# Surrogate-model predictions (not simulated directly)

HfMg2TiGe2C [I4/mmm]
functional: ML-DFT (r2SCAN)
lowest plasmon excitation energy: 17 eV

LuNb6BiO18 [No. 2], (001) surface plane
functional: ML-DFT (r2SCAN)
filled surface-state level above Ev: 0.22 eV

Ag(111) on YScO3(110)
functional: ML-r²SCAN+rVV10 with HSE06 band edges
remark: this method failed a lab check
p-type Schottky barrier height: 3.0 eV

Al2Zn3Ni6Pd2Rh4Au [No. 38]
functional: ML-DFT (r2SCAN)
unscreened Drude plasma energy: 3.9 eV

Ba3Rh2Bi4 [No. 12]
functional: ML-r²SCAN+rVV10
stiffness coefficient c33: 71 GPa

Sb(0001)/Li2CO3(001) interface
functional: ML-r²SCAN+rVV10
remark: this method failed a lab check
work of adhesion Wad (at most 2γ_metal): 0.22 J/m²

HfZrPt2Sn2 [Pm]
functional: ML-DFT (r2SCAN)
estimated smallest valence-to-conduction band separation at the same k-point: 1.4 eV

MgFe2Te4 [No. 227]
functional: ML-DFT (r2SCAN)
ν: 0.35

Cu3CoF9 [No. 9]
functional: ML-r²SCAN+U
D_calc: 4.4 g/cm3

MnIrTeO6 [No. 102]
functional: ML-DFT (r2SCAN)
stiffness coefficient c11: 224 GPa

SrNiAl [P4/nmm]
functional: ML-DFT (r2SCAN)
ρλ product along the best axis: 11 ×10⁻¹⁶ Ω m²

Tl4ULa3S8 [No. 166]
functional: ML-DFT (r2SCAN)
D_calc: 6.2 g/cm3

LaMg2Zn [Cmcm]
functional: ML-DFT (r2SCAN)
localized surface plasmon resonance quality factor −ε1/ε2 at 633 nm: 0.6

BiZn32Ta15O72 [No. 143]
functional: ML-r²SCAN shifted to the HSE06 gap
Vd: 29

Sr2Sc2O5 [No. 55], at a temperature of 300 K
functional: ML-DFT (r2SCAN)
coherence contribution to lattice thermal conductivity in percent: 15

Sm2AlAg3TeS5 [No. 2]
functional: ML-DFT (r2SCAN)
stiffness coefficient c44: 21 GPa